Properties predicted by machine learning for materials that may not exist (not simulated directly)

Calculations on a-SiAlSrOx (Si:Al:Sr = 60:31:9) with ML-r²SCAN (remark: a learned potential made the glass) yield a formation energy per atom (ΔEf) of -3.03 eV per atom. Calculations on a-YSiTaOx (Y:Si:Ta = 54:40:6) with ML-HSE (remark: a learned potential made the glass) yield a predicted gap with tail states of 5.48 eV.